Surrogate-model predictions for known or invented materials (not calculations)

According to ML-r²SCAN, ZnInAl (1 5 0) (Cmce, No. 64) has a r²SCAN adsorption energy of O of -1.30 eV.
According to ML-r2SCAN with HSE06 band edges, Er2Pt on GaN(10-10) (remark: this method failed a lab check; 4f levels left out) has an n-type barrier height of 0.87 eV.
According to ML-HSE06 + spin-orbit coupling, the junction between In0.1875Al0.8125As and AlAs (substrate: In0.375Ga0.625P(001)) (remark: this method failed a lab check) has a ΔE_c (second layer relative to the first layer) of -0.05 eV.
At the ML-r²SCAN level, a-SiO2/a-HfO2 (oxide layer: 75% Ti + 25% La) (remark: a learned potential made the glass; this method failed a lab check; the HfO2 is largely crystalline) shows a ΔV_th of -0.219 V.
At the ML-r²SCAN level, SmNi3S6 (P3121, No. 152) shows a bulk elastic modulus of 76 GPa.
According to ML-r2SCAN+D3, amorphous As49S33Se18 (remark: a learned potential made the glass) has an estimated gap without tail states of 1.82 eV.
At the ML-r²SCAN level, NaAuO2 (P21) (remark: without LO-TO splitting) shows a highest-frequency Γ mode without LO–TO splitting of 625 cm⁻¹.
According to an ML model of a learned potential, glassy Si0.74La0.19Al0.07O1.225N0.43 has a ρ_mass of 3.42 g cm⁻³.
At the ML-r²SCAN level, Lu4Zr3O12 (P1, No. 1) (300 K) shows a lattice thermal conductivity κ_l in the absence of isotopic disorder of 3.4 W m⁻¹ K⁻¹.
At the ML-r2SCAN and HSE06 level, Rb3Li4Np3Pa3O22 (P3, No. 143) shows an optical permittivity ε_opt of 3.72.
At the ML-r2SCAN+D3 level, glassy Ga51Se49 (remark: a learned potential made the glass) shows an estimated gap without tail states of 2.10 eV.
According to ML-r2SCAN+rVV10, Cd(OH)F (P-3m1, No. 164) has a shear modulus μ of 17.3 GPa.
At the ML-DD-RSH-CAM level, niobium substituting for tungsten (Nb_W) in WMoSe2S2 (P-6m2, No. 187) (remark: further charges may be stable) shows an acceptor ionization energy (0/−1) of 0.06 eV.
At the ML-r2SCAN+rVV10 level, amorphous Al57N43 oxynitride with 8% N (remark: a learned potential made the glass) shows a mass density ρ_m of 3.36 g cm⁻³.
At the ML-r²SCAN level, BaHf4N6 (1 3 0) (Cmcm, No. 63) shows a valence band maximum below the vacuum level of 3.34 eV.
According to ML-r2SCAN with hybrid band edges, amorphous Y0.8Hf0.2O1.6 on InGaAs2 (remark: a learned potential made the glass; this method failed a lab check) has a CBO (insulator minus the semiconductor) of 2.68 eV.
At the ML-r²SCAN level, MnSnBi4Sb4Pd10 (Cmcm, No. 63) shows a shear modulus μ of 27.6 GPa.
At the ML-HSE level, aluminum substituting for silicon (Al_Si) in SiO2 (Fdd2, No. 43) (remark: further charges may be stable) shows an acceptor ionization energy (0/−1) of 1.54 eV.
At the ML-r2SCAN and r2SCAN+rVV10 level, Ag4TiSe4 (I-42m) shows an optical permittivity ε_opt of 7.84.
According to ML-r2SCAN+rVV10 with HSE06 band edges, F-43m ZnSe(110) on R-3m B6As(10-11) has a ΔE_v (film relative to the substrate) of -0.04 eV.
According to ML-r2SCAN+rVV10 with HSE06 band edges, Au(111) on K2SO4(001), coincidence cell 2 (remark: this method failed a lab check) has an n-type barrier height of 4.94 eV.
At the ML-r²SCAN level, TaGa2 (1 0 3) (I41/amd, No. 141) shows a work function of 4.42 eV.
At the ML-r²SCAN level, Sc4GeC2Zn (P-6m2, No. 187) shows an intraband plasma frequency of 3.86 eV.
At the ML-r2SCAN+rVV10 with HSE06 band edges level, NdRhO3(100) on BiS2(10-1) (remark: 4f levels left out) shows a ΔE_v (film relative to the substrate) of -0.32 eV.